Machine-learning estimates, not calculations

compound & symmetry & system & theory & remark & result \\
\hline
4H-SiC & - & complex of a silicon vacancy and a nickel interstitial & ML-predicted HSE06 & shallow levels aren't counted & distance of the +1/0 level below the conduction band 2.6 eV \\
BN & P63/mmc & interstitial Sr atoms [+2], hexagonal & ML-estimated r2SCAN & - & migration barrier 0.58 eV \\
theta-Al2O3 & - & Si_Al substitutional defect directly beside the Li-on-Al substitution & surrogate HSE06 & - & binding energy of the +1 complex 0.22 eV \\
monoclinic HfO2 & P21/c & Mn_Hf-Ta_Hf pair & ML-HSE06 & - & defect-pair binding energy for Mn_Hf(-1) + Ta_Hf(+1) → Mn_Hf–Ta_Hf(0) 0.38 eV \\
quartz-type GeO2 & - & nearest-neighbor pair of interstitial Mn and substitutional F on the O sublattice & ML-estimated HSE06 & - & neutral-state association energy 2.57 eV \\
wurtzite GaN & P63mc & Ag_Ga substitution next to a V_Ga vacancy & ML-estimated HSE06 & - & energy released by the reaction Ag_Ga(-1) + v_Ga(0) → Ag_Ga–v_Ga(-1) 1.19 eV \\
zincite (ZnO) & - & Cl on O's site next to Sc on Zn's site & ML-estimated HSE06 & - & binding energy (positive if they attract) (between neutral defects) -0.75 eV \\
monoclinic ZrO2 & - & W_Zr substitutional defect next to P on the O sublattice & ML-estimated HSE06 & shallow levels aren't counted & +7/+5 ionization level above the VBM 1.83 eV \\